PdGe(101) (Pnma)/AlInP2(100) (P-4m2) [zincblende (110)] stack by ML-r2SCAN+rVV10 (remark: this method failed a lab check) -> interface separation energy 1.5 J/m2
Ca2Sn2As3P (C2), (110) surface by ML-r2SCAN+rVV10 -> VBM depth below vacuum 4.7 eV
Al2 B6 Ba2 H33 Li5 (P-1, #2) by ML-HSE06 -> predicted energy band gap 6.4 eV
S15 Ti11 W5 (P4mm, #99) by ML-PBEsol -> predicted energy band gap 0.0 eV
Mn3 Na2 Ni2 O14 P2 (C2/m, #12) by ML-PBEsol+U (remark: without LO-TO splitting) -> highest Γ-point phonon frequency 1040 cm-1
Ga2 Te4 Zn1 (I-4, #82) by ML-r2SCAN+rVV10 -> hole eff. mass 0.5 m_e
SrCaAg2Au2 (P-3m1) by ML-r2SCAN -> G-modulus 20 GPa
Al1 Cl1 La6 Mo1 O13 (Cmce, #64) by ML-r2SCAN and HSE06 -> static dielectric constant ε0 26
Ca1 O9 Pb3 Ta2 (P2_1/c, #14) by ML-r2SCAN -> average electron effective mass 0.8 m_e
Cu1 S2 Y1(001) slab (Pnma, #62) by ML-r2SCAN -> specific surface energy 0.5 J/m2
F-43m AlP(110) on P-4m2 HgCdTe2(001) [zincblende (100)] by ML-r2SCAN+rVV10 with HSE06 band edges -> VBM of the film relative to the substrate -0.8 eV
Mo1 O6 Rb1 Sb1 (Imma, #74) by ML-r2SCAN+U -> formation energy -1.9 eV per atom
HfFeSi3 (C2221) by ML-PBEsol -> bulk elastic modulus 174 GPa
FeMoC2 (P63/mmc) by ML-r2SCAN -> predicted energy band gap 0.0 eV
glassy iron-aluminum-boron-phosphorus (74 at.% Fe, 12 at.% Al, 8 at.% B and 6 at.% P) by ML-r2SCAN (remark: a learned potential made the glass) -> mass density 6.8 g/cc
C12H18O7(100) slab (P-1, #2) by ML-RPBE -> DFT (RPBE) adsorption energy for H* 0.9 eV
As4 Na1 Si6 (P4/mbm, #127), temperature: 300 by ML-r2SCAN -> isotopically pure average lattice thermal conductivity at 300 K (r2SCAN, BTE) 2.5 W m-1 K-1
F3 Zr4(21-30) slab (P6_3/m, #176) by ML-r2SCAN -> work function Φ 3.2 eV
Sn (Fd-3m, #227), dilute limit of Zr doping by ML-r2SCAN -> heat of solution ΔH_sol from the pure element 1.7 eV
Cr3 Ir9 Sc4 Si6 Zr2 (Pmma, #51) by ML-r2SCAN -> Drude plasma frequency 1.9 eV
silicon-carbon-oxygen-hydrogen glass (57 at.% Si, 25 at.% C, 9 at.% O and 9 at.% H, 2.428 g/cm3) by ML-r2SCAN+rVV10 (remark: a learned potential made the glass) -> elastic modulus 145 GPa
chalcopyrite MgSiSb2, missing Sb atom (v(Sb)) by ML-DD-RSH-CAM (remark: further charges may be stable) -> ε(-/0) − Ev 0.5 eV
KCl(100) (Fm-3m)/BaPd(111) (Cmcm) stack, fit 3 by ML-r2SCAN+rVV10 (remark: this method failed a lab check) -> interface separation energy 0.4 J/m2
TiSb on O-terminated diamond(110) by ML-r2SCAN -> specific interfacial energy -3.9 J/m2